Estimated by a model fitted to DFT

Crystal	Symmetry	Case	Method	Remark	Result
wurtzite AlN	-	Ag_Al-Sc_Al pair	estimated HSE06	shallow levels aren't counted	thermodynamic charge transition level (+1/0) from the valence band 0.33 eV
α-quartz SiO2	P3221	Ga_O-Na_i pair	ML-estimated HSE06	-	binding energy for all-neutral constituents 4.8 eV
α-Al2O3	-	Hf on the Al site next to a Cl interstitial	ML-HSE06	-	charge-conserving binding energy for Hf_Al(-1) + Cl_i(-1) → Hf_Al–Cl_i(-2) 1.02 eV
monoclinic ZrO2	P21/c	vacancy of O next to interstitial vanadium (V, which isn't a vacancy)	surrogate DFT-HSE06	-	binding energy (positive if they attract) (v_O(+1) + vanadium_i(+1) → v_O–vanadium_i(+2)) 0.69 eV
Si-I	-	B_Si substitution beside silver substituting for silicon	estimated HSE06	shallow levels aren't counted	+1/0 charge-state transition energy above the VBM 0.08 eV
NiSi	-	O_Ni–V_Ni complex, orthorhombic	ML-estimated r2SCAN	-	migration energy 1.96 eV
A-type La2O3	-	B on La's site next to interstitial F	ML-predicted HSE06	shallow levels aren't counted	thermodynamic charge transition level (+1/0) from the valence band 1.08 eV
fluorite CaF2	-	O substituting for F next to an empty Ca lattice site	ML-predicted HSE06	-	binding energy (attraction positive) for O_F(0) + v_Ca(-2) → O_F–v_Ca(-2) 0.32 eV
m-HfO2	-	complex of substitutional Ti on the Hf site and Br at a site normally held by O at nearest-neighbour separation	surrogate HSE06	-	neutral binding energy 2.51 eV
3C-SiC	-	nearest-neighbor pair of In replacing a Si atom and an Al atom occupying a Si site	ML-predicted HSE06	shallow levels aren't counted	transition level above valence band (-1/-2) 0.94 eV
HfZrO4	Pc	Sc in place of one Hf atom beside P on the Zr site, an ordered alloy	surrogate HSE06	-	binding energy for P_Zr(-1) + Sc_Hf(-1) → P_Zr–Sc_Hf(-2) 0.05 eV
bixbyite Y2O3	-	nearest-neighbor pair of a N_i interstitial and Mg substituting for Y	ML-estimated HSE06	-	binding energy of the pair in charge state -3 -0.3 eV
germanium	-	Zn occupying one Ge site as a nearest neighbour of Al on the Ge sublattice	ML-predicted HSE06	-	binding energy (positive if they attract) (between neutral defects) -0.13 eV
fluorite CeO2	-	complex of a Be_Ce substitution and Cd in place of one Ce atom	surrogate HSE06	shallow levels aren't counted	transition level above valence band (+1/0) 0.71 eV
zircon-type HfSiO4	-	F at a site normally held by O and substitutional Br on the O site side by side	surrogate HSE06	shallow levels aren't counted	distance of the +2/0 level below the conduction band 2.45 eV
MgO	Fm-3m	-2 state of Sr_Mg with a neighbouring V_Mg, rock-salt	ML-estimated r2SCAN	-	migration barrier 2.53 eV
zinc-blende SiGe	-	complex of La replacing a Si atom and a F interstitial, an ordered alloy	surrogate HSE06	-	complex binding energy for total charge +2 0.57 eV
zinc-blende ZnS	-	Mo on the Zn sublattice next to interstitial H	surrogate HSE06	-	binding energy (positive if they attract) (Mo_Zn(+1) + H_i(+1) → Mo_Zn–H_i(+2)) -0.26 eV
2H-WSe2	-	complex of a single Al atom replacing W and an extra Mn atom between lattice sites at nearest-neighbour separation	surrogate HSE06	-	binding energy (positive if they attract) (Al_W(-2) + Mn_i(+1) → Al_W–Mn_i(-1)) 2.47 eV
quartz-type GeO2	-	Na_Ge substitution paired with a germanium interstitial	ML-HSE06	-	reaction energy gain for Na_Ge(-3) + Ge_i(0) → Na_Ge–Ge_i(-3) 1.86 eV
InGaAs2	-	diffusing W interstitials carrying total charge +4, ordered zinc-blende	surrogate r2SCAN	-	diffusion barrier 1.28 eV
bixbyite In2O3	-	chlorine on the oxygen site paired with a V_In vacancy	ML-estimated HSE06	-	pair binding energy (Cl_O(+1) + v_In(0) → Cl_O–v_In(+1)) 1.43 eV
zinc-blende CdTe	-	Ga at a Cd site paired with a W atom occupying a Cd site	ML-estimated HSE06	-	defect-pair binding energy for Ga_Cd(+1) + W_Cd(+1) → Ga_Cd–W_Cd(+2) -0.15 eV
sinoite (Si2N2O)	-	nearest-neighbor pair of a Mn_i interstitial and a H interstitial	ML-HSE06	shallow levels aren't counted	transition level for 0/-1 relative to the VBM 5.31 eV